# Learned estimates of DFT results for real and hypothetical materials (not calculations)

The (321) surface of Sn<sub>4</sub>As<sub>3</sub> in I-43d, #220 was studied in ML-r2SCAN+rVV10, where its surface energy γ equals 0.57 J/m².
Within ML-DFT-r2SCAN, NiY<sub>6</sub>S<sub>6</sub> in R-3, #148 is found to have a predicted band gap E<sub>g</sub> of 0.00 eV.
Ni and Te on each other's sites in Ba3NiTe2O9 in P63/mmc (charge: 0) was studied in ML-r2SCAN+U, where its ΔE for site exchange of a nearby atom pair equals 2.29 eV.
Within ML-r2SCAN with HSE06's shift, 64.9TiO<sub>2</sub>-24.3Al<sub>2</sub>O<sub>3</sub>-10.8P<sub>2</sub>O<sub>5</sub> glass (mol%) (remark: a learned potential made the glass; this method failed a lab check) is found to have a predicted Tauc gap of 4.25 eV.
amorphous Si60Al27La13 oxide was studied in ML-DFT-r2SCAN (remark: a learned potential made the glass), where its formation energy equals -3.08 eV per atom.
the S impurity in Co at T = 800 K was studied in ML-DFT-r2SCAN, where its grain boundary segregation free energy equals -1.02 eV.
Within ML-r2SCAN+rVV10 with HSE06 band edges, pyrochlore La<sub>2</sub>Sn<sub>2</sub>O<sub>7</sub>(100) on orthorhombic ZnGeN<sub>2</sub>(010) is found to have a VBO (La<sub>2</sub>Sn<sub>2</sub>O<sub>7</sub> − ZnGeN<sub>2</sub>) of -1.15 eV.
TiSi2-type RuAl<sub>2</sub>(111) on antiperovskite K<sub>3</sub>AuO(100) was studied in ML-r2SCAN+rVV10 with HSE06 band edges, where its VBO (RuAl<sub>2</sub> − K<sub>3</sub>AuO) equals 1.60 eV.
Within ML-DFT-r2SCAN, RbNi(CN)2Cl in I4/mmm is found to have a CBM effective mass of 6.3 mₑ.
MnTiTa<sub>2</sub>O<sub>8</sub> in Immm, #71 was studied in ML-r2SCAN+U, where its K<sub>0</sub> equals 209 GPa.
A dilute Te solute in Mn in I-43m was studied in ML-DFT-r2SCAN, where its solution energy relative to the elemental solute equals 0.14 eV.
Within ML-DFT-HSE06, the (102) surface of Li<sub>2</sub>Zr<sub>2</sub>Rh<sub>2</sub>TlBi in I-42d, #122 (from the bulk band edges) is found to have an ionization energy of 3.84 eV.
Ba2SAs in Cmcm was studied in ML-r2SCAN+rVV10, where its shear modulus equals 19.6 GPa.
Within ML-DFT-r2SCAN, the (130) surface of La<sub>3</sub>Co<sub>3</sub>Al in Cmcm, #63 is found to have a surface energy γ of 0.91 J/m².
Within an ML model of a learned potential, amorphous Te34Ge66 is found to have a density (d) of 5.20 g/cm^3.
Within ML-RPBE, the (110) surface of Rh<sub>3</sub>MgB in P4/mbm, #127 is found to have a H adsorption energy (RPBE) of -0.63 eV.
Within ML-r2SCAN+rVV10, bcc Nb(100) deposited on rhombohedral Sb(0001), fit 2 (remark: this method failed a lab check) is found to have a work of separation per unit area of 2.61 J/m².
the junction between In<sub>x</sub>Al<sub>1−x</sub>N (x = 0.125) and In<sub>x</sub>Al<sub>1−x</sub>N (x = 0.3125), pseudomorphic on In<sub>0.3125</sub>Al<sub>0.6875</sub>N(0001) was studied in ML-HSE06+SOC (remark: this method failed a lab check), where its VBO (In<sub>0.125</sub>Al<sub>0.875</sub>N − In<sub>0.3125</sub>Al<sub>0.6875</sub>N) equals -0.27 eV.
Within ML-r2SCAN+rVV10, Ge<sub>5</sub>Si<sub>7</sub>S<sub>26</sub>Te<sub>62</sub> glass (remark: a learned potential made the glass) is found to have a mass per unit volume of 4.65 g/cm^3.
Within ML-DFT-r2SCAN, 52.7In<sub>2</sub>O<sub>3</sub>-21.4SiO<sub>2</sub>-13.7SnO<sub>2</sub>-12.2ZnO glass (mol%) (remark: a learned potential made the glass) is found to have a static dielectric constant of 14.2.
amorphous Fe67Co26Ta7 was studied in ML-DFT-r2SCAN (remark: a learned potential made the glass), where its formation energy equals 0.09 eV per atom.
Li<sub>4</sub>Zn<sub>3</sub>Al in P-4m2, #115 was studied in ML-DFT (LDA), where its shear modulus equals 36.5 GPa.
Within ML-HSE06+SOC, the junction between In<sub>x</sub>Ga<sub>1−x</sub>As (x = 0.125) and In<sub>0.6875</sub>Al<sub>0.0625</sub>Ga<sub>0.25</sub>As, pseudomorphic on In<sub>0.25</sub>Ga<sub>0.75</sub>As(001) (remark: this method failed a lab check) is found to have a CBO (In<sub>0.6875</sub>Al<sub>0.0625</sub>Ga<sub>0.25</sub>As − In<sub>0.125</sub>Ga<sub>0.875</sub>As) of -0.23 eV.
Within ML-DFT-r2SCAN, Si<sub>12</sub>Ge<sub>4</sub>Se<sub>84</sub> glass (remark: a learned potential made the glass) is found to have a static dielectric constant of 7.09.